Machine-learning estimates, not calculations

## LaB6(111) (Pm-3m) on a WN(10-12) (P-6m2) substrate
ML-estimated r2SCAN+rVV10 results
work of separation: 2.95 J/m²

## HfB2(0001) (P6/mmm) on a Zr2Si(101) (I4/mcm) substrate
ML-estimated r2SCAN+rVV10 results
work of separation: 4.78 J/m²

## I4/m Ti5Te4(110) on Fm-3m Rh(100)
ML-estimated r2SCAN+rVV10 results
work of separation: 2.74 J/m²

## Fm-3m PbF2(110) on P31c Ge3N4(10-10)
ML-estimated r2SCAN+rVV10 results
work of separation: 1.34 J/m²

## YGe(001) (Cmcm) on a HfMo2(110) (Fd-3m) substrate
ML-estimated r2SCAN+rVV10 results
work of separation: 2.95 J/m²

## Pbca HfO2(011) on Cmc21 Si2N2O(100)
ML-estimated r2SCAN+rVV10 results
work of separation: 3.06 J/m²

## MgB7(001) (Imma) on a PtS(110) (P4_2/mmc) substrate
ML-estimated r2SCAN+rVV10 results
work of separation: 2.6 J/m²

## Rh(100) (Fm-3m) on a PrCd(111) (Pm-3m) substrate
ML-estimated r2SCAN+rVV10 results
work of separation: 4.14 J/m²

## V(100) (Im-3m) on a Nd2O2Te(103) (I4/mmm) substrate
ML-estimated r2SCAN+rVV10 results
remark: this method failed a lab check: work of separation
work of separation: 1.83 J/m²

## Pm-3m ScPd3(110) on Pm-3m SrHg(110)
ML-estimated r2SCAN+rVV10 results
work of separation: 2.88 J/m²

## P6/mmm SrAg5(0001) on P63/mmc Be(0001)
ML-estimated r2SCAN+rVV10 results
work of separation: 2.33 J/m²

## Fd-3m ZrW2(100) on R-3c LaCuO3(10-14)
ML-estimated r2SCAN+rVV10 results
work of separation: 5.34 J/m²

## ZnS(0001)B (P6_3mc) on a MgBr2(0001) (P-3m1) substrate
ML-estimated r2SCAN+rVV10 results
work of separation: 0.19 J/m²

## IrO2(110) (P4_2/mnm) on a PbClF(001) (P4/nmm) substrate
ML-estimated r2SCAN+rVV10 results
remark: this method failed a lab check: work of separation
work of separation: 0.84 J/m²

## LaRh(010) (Cmcm) on an AlSb(100) (F-43m) substrate
ML-estimated r2SCAN+rVV10 results
remark: this method failed a lab check: work of separation
work of separation: 1.59 J/m²

## Im-3m Ta(100) on I41md NbP(001)
ML-estimated r2SCAN+rVV10 results
work of separation: 6.38 J/m²

## PdAs2(111) (Pa-3) on a FeRh(111) (Pm-3m) substrate
ML-estimated r2SCAN+rVV10 results
work of separation: 3.25 J/m²

## Fm-3m Co2MnSi(110) on Pnnm FeSe2(010)
ML-estimated r2SCAN+rVV10 results
remark: this method failed a lab check: work of separation
work of separation: 1.9 J/m²

## Pt(111) (Fm-3m) on a NaRhO2(0001) (R-3m) substrate
ML-estimated r2SCAN+rVV10 results
remark: this method failed a lab check: work of separation
work of separation: 1.29 J/m²

## BiOI(001) (P4/nmm) on a Ca2ZnN2(001) (I4/mmm) substrate
ML-estimated r2SCAN+rVV10 results
work of separation: 0.41 J/m²

## Co2FeSi(111) (Fm-3m) on a Co2FeAl(110) (Fm-3m) substrate
ML-estimated r2SCAN+rVV10 results
work of separation: 4.52 J/m²

## Ir3Si(101) (I4/mcm) on a TbMg(100) (Pm-3m) substrate
ML-estimated r2SCAN+rVV10 results
work of separation: 4.27 J/m²

## Zr(10-10) (P6_3/mmc) on a MoGe2(001) (Pnma) substrate
ML-estimated r2SCAN+rVV10 results
work of separation: 3.99 J/m²

## NbIr(101) (P4/mmm) on a GaPO4(10-10) (P3_121) substrate
ML-estimated r2SCAN+rVV10 results
remark: this method failed a lab check: work of separation
work of separation: 1.37 J/m²